Formula	Theory	Remark	Result
interface of InxGa1−xP (x = 0.9375) with InAs1−xPx (x = 0.0625), coherently strained to (001)-oriented InP	ML-HSE06 + spin-orbit coupling	this method failed a lab check	CBO (InAs0.9375P0.0625 relative to In0.9375Ga0.0625P) -0.44 eV
interface of In0.125Al0.6875Ga0.1875Sb with AlAs1−xSbx (x = 0.5), coherently strained to (110)-oriented In0.8125Al0.1875P	ML-HSE06 + spin-orbit coupling	this method failed a lab check	CBO (AlAs0.5Sb0.5 relative to In0.125Al0.6875Ga0.1875Sb) 0.14 eV
interface of AlAs1−xSbx (x = 0.375) with InxAl1−xP (x = 0.875), coherently strained to (001)-oriented GaSb	ML-HSE06 + spin-orbit coupling	this method failed a lab check	CBO (In0.875Al0.125P relative to AlAs0.625Sb0.375) -0.36 eV
interface of In0.5625Ga0.4375As0.0625P0.9375 with AlxGa1−xP (x = 0.5), coherently strained to (001)-oriented GaP	ML-HSE06 + spin-orbit coupling	this method failed a lab check	CBO (Al0.5Ga0.5P relative to In0.5625Ga0.4375As0.0625P0.9375) -0.06 eV
interface of InAs with GaAs1−xSbx (x = 0.75), coherently strained to (001)-oriented AlP0.75Sb0.25	ML-HSE06 + spin-orbit coupling	this method failed a lab check	CBO (GaAs0.25Sb0.75 relative to InAs) 0.76 eV
interface of Si1−xGex (x = 0.6875) with Si1−xGex (x = 0.53125), coherently strained to (001)-oriented Si	ML-HSE06 + spin-orbit coupling	this method failed a lab check	CBO (Si0.46875Ge0.53125 relative to Si0.3125Ge0.6875) -0.06 eV
interface of AlxGa1−xSb (x = 0.125) with In0.125Al0.875As0.5625Sb0.4375, coherently strained to (001)-oriented In0.375Ga0.625Sb	ML-HSE06 + spin-orbit coupling	this method failed a lab check	CBO (In0.125Al0.875As0.5625Sb0.4375 relative to Al0.125Ga0.875Sb) 0.17 eV
interface of AlxGa1−xAs (x = 0.3125) with In0.4375Al0.5625As0.4375P0.5625, coherently strained to (001)-oriented GaAs	ML-HSE06 + spin-orbit coupling	this method failed a lab check	CBO (In0.4375Al0.5625As0.4375P0.5625 relative to Al0.3125Ga0.6875As) -0.06 eV